| Compound | Method | Remark | Formation energy E_f [eV/atom] |
|---|---|---|---|
| Al₆₃Ni₁₅B₂₂ metallic glass | ML-r2SCAN meta-GGA | a learned potential made the glass | -0.08 |
| amorphous 78TiO₂·22Y₂O₃ | ML-r2SCAN+rVV10 | a learned potential made the glass | -3.55 |
| amorphous 25Bi₂O₃·41.2SiO₂·33.8MgO | ML-r2SCAN+rVV10 | a learned potential made the glass | -2.34 |
| a-Ag₁₀Te₁₂S₇₈ | ML-r2SCAN+rVV10 | a learned potential made the glass | 0.13 |
| amorphous Si75N25 oxide | ML-r2SCAN+rVV10 | a learned potential made the glass | -2.64 |
| a-AlO₁.₀₉₁N₀.₂₇₃ | ML-r2SCAN+rVV10 | a learned potential made the glass | -2.81 |
| amorphous As30Sb16La11Te43 | ML-r2SCAN+rVV10 | a learned potential made the glass | -0.20 |
| amorphous 44.9Ga₂O₃·55.1SiO₂ | ML-r2SCAN+rVV10 | a learned potential made the glass | -2.36 |
| amorphous Ge35S39Te26 | ML-r2SCAN+rVV10 | a learned potential made the glass | -0.13 |
| a-Ge₆As₆Te₈₈ | ML-r2SCAN+rVV10 | a learned potential made the glass | 0.12 |
| amorphous Ag31Te39S30 | ML-r2SCAN+rVV10 | a learned potential made the glass | 0.04 |
| a-Ge₄₅As₁₅Te₄₀ | ML-r2SCAN+rVV10 | a learned potential made the glass | 0.08 |
| amorphous 52.5Ta₂O₅·14.2Bi₂O₃·18.3TiO₂·15ZnO | ML-r2SCAN+rVV10 | a learned potential made the glass | -2.77 |
| amorphous Sn28Ga27Si23Nb22 oxide | ML-r2SCAN+rVV10 | a learned potential made the glass | -2.32 |
| Co₈₃Hf₁₃Ta₄ metallic glass | ML-r2SCAN meta-GGA | a learned potential made the glass | -0.01 |
| a-Si₀.₉₆Y₀.₀₄O₀.₅₇₄N₀.₉₃₇ | ML-r2SCAN+rVV10 | a learned potential made the glass | -1.72 |